# ML estimates for known or invented materials

With ML-r²SCAN+rVV10, we obtain for a-YSiOxNy (Y:Si = 86:14, O:N = 88:12) (remark: a learned potential made the glass) a ρ of 4.9 g/cm³.
With ML-r²SCAN+rVV10, we obtain for hexagonal Cu1 Eu2 Mg2 P3 in P63/mmc a bulk modulus of 67 GPa.
Calculations on a-Bi0.71W0.29O1.935 with ML-r²SCAN+rVV10 (remark: a learned potential made the glass) yield a formation energy of -1.7 eV per atom.
With ML-DFT-r2SCAN, we obtain for a-B0.52Si0.35Al0.07Zn0.06O1.645 (remark: a learned potential made the glass) a static relative permittivity of 4.1.